* monolayer α-In2Se3 (tetrahedral In down) on Ti(0001): ML-r2SCAN+rVV10 work of separation without relaxation 6.12 J/m^2
* Td-WTe2 contact to single-layer zirconium nitride chloride: ML-r2SCAN+rVV10 work of separation without relaxation 0.22 J/m^2
* copper(100) contact to single-layer α-In2Se3 (octahedral indium down): ML-r2SCAN+rVV10 work of separation without relaxation 1.58 J/m^2
* copper(110) contact to single-layer indium monoselenide: ML-r2SCAN+rVV10 work of separation without relaxation 0.86 J/m^2